Approximate values: calculated results with some random noise added.

With exchange and correlation described by approximate hybrid DFT (HSE06), the segregation energy (from the interior of Si0.5Ge0.5) for O_i at the Si0.5Ge0.5/Si(001) heterointerface (1.69×10¹⁴ per cm²) (remark: the alloy is an ordered stand-in) is 0.10 eV.
Modelling substitutional As on Ge or Si sites at the Ge/Si0.25Ge0.75(001) interface (1.59×10¹⁴ per cm²) (remark: the alloy is an ordered stand-in) with approximate hybrid DFT (HSE06), one finds that the segregation energy (from the interior of Si0.25Ge0.75) is 0.00 eV.
For substitutional Si on the Ge site at the GaAs/Ge(001) interface (0.78×10¹⁴ per cm²), approximate DFT (r2SCAN) gives the segregation energy (from the interior of Ge) as about -0.06 eV.
Entry for substitutional Te on Ge or Si sites at the Ge/Si0.25Ge0.75(001) interface (1.59×10¹⁴ per cm²) (remark: the alloy is an ordered stand-in): approximate hybrid DFT (HSE06) segregation energy (from the interior of Si0.25Ge0.75) = about -0.05 eV.
Method: approximate DFT (r2SCAN); property: segregation energy (from the interior of Si0.75Ge0.25); structure: O as an interstitial at the interface of Si0.75Ge0.25 on Si(001) (1.69×10¹⁴ per cm²) (remark: the alloy is an ordered stand-in; a nearly equal site gives another shift); value: 0.1 eV.
Here the segregation energy (from the interior of Si) for Br as an interstitial at the interface of Ge on Si(111) (1.95×10¹⁴ per cm²) (remark: another sort of site lies lower) is given by approximate hybrid DFT (HSE06) as about -0.39 eV.
The short answer is that the approximate DFT (r2SCAN) segregation energy (from the interior of Si) for Be substituting for Ge or Si at the Si0.5Ge0.5/Si(110) heterointerface (1.19×10¹⁴ per cm²) (remark: the alloy is an ordered stand-in) is -0.6 eV.
The approximate hybrid DFT (HSE06) result for the segregation energy (from the interior of Al0.25Ga0.75N) of iron sitting on aluminum or gallium sites where the Al0.25Ga0.75N layer meets the underlying GaN(0001) (2.85×10¹⁴ per cm²) is 0.0 eV.
Modelling tellurium substituted for arsenic at the interface of In0.5Al0.5As grown on In0.5Ga0.5As(001) (1.44×10¹⁴ per cm²) with approximate DFT (r2SCAN), one finds that the segregation energy (from the interior of In0.5Al0.5As) is about -0.2 eV.
Note on B replacing Al, Ga or In at the interface of In0.5Al0.5As grown on (001) In0.5Ga0.5As (1.44×10¹⁴ per cm²): segregation energy (from the interior of In0.5Ga0.5As) with approximate hybrid DFT (HSE06) is about 0.0 eV.
Entry for Li_i at the Si0.75Ge0.25/Si(001) heterointerface (1.69×10¹⁴ per cm²) (remark: the alloy is an ordered stand-in): approximate hybrid DFT (HSE06) segregation energy (from the interior of Si0.75Ge0.25) = -0.06 eV.
Density functional theory with approximate DFT (r2SCAN) puts the segregation energy (from the interior of GaAs) for AlAs on GaAs(001) with H incorporated interstitially at the interface (1.56×10¹⁴ per cm²) (remark: a nearly equal site gives another shift) at about -0.06 eV.
Within the approximate DFT (r2SCAN) approximation, the segregation energy (from the interior of Ge) for substitutional Tl on Ge or Si sites at the Ge/Si0.25Ge0.75(001) interface (0.79×10¹⁴ per cm²) (remark: the alloy is an ordered stand-in) takes the value 0.05 eV.
